Properties predicted by machine learning for known or invented materials (not calculations):

When LaPd$_3$ in contact with BAs (110) is calculated with ML-r2SCAN with HSE06 band edges (remark: this method failed a lab check), the Φ$_{Bn}$ is 1.5 eV.